# Approximate values from a learned model for possibly hypothetical materials (not first-principles results)

C7H3CdClO4 (P21/c) by ML-r2SCAN+rVV10 -> ΔH_f -0.55 eV atom⁻¹